A fitted model's guesses for possibly hypothetical materials:

[ML-r2SCAN+U] Bi6Cr3VP8O36 (R3): splitting between the lowest CB and the next like-spin CB = 0.02 eV